To the reader: each result here is what a machine-learned model estimates the named functional would give, not a calculation or measurement. Some random noise has been added.

For Al on a host lattice site at the junction of HfN (rock salt) and Ge(110) (remark: an idealized interface), the surrogate r2SCAN segregation energy (final minus initial energy as the dopant leaves the semiconductor interior for the best interface site) is 0.10 eV.
When interstitial B at the interface of Ge(001) with an overlayer of amorphous Zr0.8Sc0.2O1.9 (remark: an idealized interface; a learned potential made the glass) is treated with surrogate r2SCAN, the minimum segregation energy (interface minus semiconductor interior, at the most favourable site) is -5.3 eV.
The value we adopt for the surrogate HSE06 pair binding energy (neutral charge states, negative if unbound) of the first-neighbour pair formed by one Zr atom in an interstitial position and the Al_In substitutional defect in crystalline InGaZnO4, with Ga and Zn ordered in rows is 1.4 eV.
The binding energy (separated minus paired, all defects neutral) that surrogate HSE06 assigns to the 1NN complex of N at a site normally held by F with one Ta atom in an interstitial position in CaF2 (Fm-3m) is 8.5 eV.
Here the work of separation (relaxed, with the impurity staying on whichever surface gives the lower energy) for the Co(0001)/β-gallia-type Ga2O3(100) boundary decorated with 7.6 atoms/nm² of Cl (remark: not checked against measurements) is given by surrogate r2SCAN as 0.2 J/m2.
Modelling MgO(001) (rock salt structure) coated with Au(001), with 8.8 atoms of Cl per square nanometre at the boundary (remark: not checked against measurements) with surrogate r2SCAN, one finds that the relaxed film-substrate work of separation is 0.7 J/m2.
The surrogate r2SCAN functional places the work of separation (relaxed separated slabs minus the joined interface, per unit area, with the impurity on its preferred side) for Ru(0001) on rock salt-type SrO(110) with a sheet density of 6.2e14 C atoms per cm² trapped beneath the film (remark: not checked against measurements) at 1.7 J/m2.
Our surrogate HSE06 estimate of the neutral-pair binding energy (positive when the pair is more stable than its separate neutral parts) for a defect pair in SiGe, ordered as zinc blende (the real alloy is random) with a single Sr atom replacing Ge next to Ba occupying one Si site is about 2.38 eV.
System: the NiAl(110)/α-MoB-type WB(112) interface after the addition of 9.5e14 Cl atoms per square centimetre (remark: this method has passed no lab check, and failed one on pairs that react); functional: surrogate r2SCAN+rVV10; relaxed adhesion energy (work per area to split the interface, minimized over which surface keeps the impurity): about 0.5 J/m².
For the binding energy (energy released when two neutral defects form a neutral pair) of a single Ag interstitial adjacent to Sn at a site normally held by Si in SiGe, surrogate HSE06 yields 0.24 eV.
The entry for interstitial Al at the boundary between Si(110) and a film of ScGa3 (remark: an idealized interface) records the surrogate r2SCAN interfacial segregation energy (energy at the preferred interface site, taking the semiconductor interior as zero) as -2.05 eV.
This section concerns H on the Si sublattice paired with a single Pt interstitial at nearest-neighbour distance in SiGe (F-43m), whose pair stabilization energy (energy saved by combining two neutral defects into a neutral complex) in surrogate HSE06 is about 2.9 eV.
With exchange and correlation described by surrogate r2SCAN, the work of separation (relaxed separated slabs minus the joined interface, per unit area, with the impurity on its preferred side) for the interface between Mo(110) and rock salt-type TiN(110) containing 12.5 H atoms per square nanometre (remark: not checked against measurements) is 1.9 J/m2.
Here the segregation energy per dopant atom for an extra S atom between lattice sites in the interfacial region of ScSi/Ge(110) (remark: an idealized interface) is given by surrogate r2SCAN as -3.0 eV.
The relaxed separation work that surrogate r2SCAN assigns to Ta(110) in contact with molybdenum disilicide-type MoSi2(001) across an interface containing 6.5 atoms/nm² of H (remark: not checked against measurements) is 3.2 J/m2.
The entry for the nearest-neighbour pair of one Bi atom in place of a host Si atom and a single P atom replacing Ge in SiGe, ordered as zinc blende (the real alloy is random) records the surrogate HSE06 pair dissociation energy (energy needed to split the neutral pair into isolated neutral defects) as about 0.5 eV.
Surrogate r2SCAN | the S-on-Si substitution at the interface between VGe2 and Si(001) (remark: an idealized interface) | bulk-to-interface segregation energy | -1.9 eV
The solute segregation energy (energy with the dopant at its preferred interface site less that with it in the semiconductor) obtained with surrogate r2SCAN for a substitutional Sb atom sitting between the FeB4 film and the Si(110) surface (remark: an idealized interface) is about -0.9 eV.
